At the ML-r2SCAN+rVV10 level, tetragonal Sn(101) on top of orthorhombic ZrSi(001), coincidence cell 2 (remark: this method failed a lab check) shows a work of separation of 1.85 J/m².

At the ML-r2SCAN+rVV10 level, trigonal Ag2F(01-11) on top of cubic PtSn2(110), coincidence cell 4 (remark: this method failed a lab check) shows a work of separation of 1.23 J/m².

According to ML-r2SCAN+rVV10, Fm-3m NbN(100) on P6/mmm YGa2(10-11) (remark: this method failed a lab check) has a work of separation of 1.66 J/m².

At the ML-r2SCAN+rVV10 level, hexagonal Mg(0001) on top of orthorhombic WP2(111), coincidence cell 4 (remark: this method failed a lab check) shows a work of separation of 1.93 J/m².

According to ML-r2SCAN+rVV10, wurtzite-stannite Cu2MgSiS4(010) on top of tetragonal LaCuOSe(100) (remark: this method failed a lab check) has a work of separation of 0.64 J/m².

At the ML-r2SCAN+rVV10 level, B1 LiF(100) on top of cubic K2PtCl6(110) (remark: this method failed a lab check) shows a work of separation of 0.16 J/m².

According to ML-r2SCAN+rVV10, P-6m2 NbN(10-10) on Fd-3m La2Zr2O7(110) (remark: this method failed a lab check) has a work of separation of 0.94 J/m².

At the ML-r2SCAN+rVV10 level, Cmcm TiSi2(010) on Fm-3m Cu(111), fit 3 (remark: this method failed a lab check) shows a work of separation of 3.19 J/m².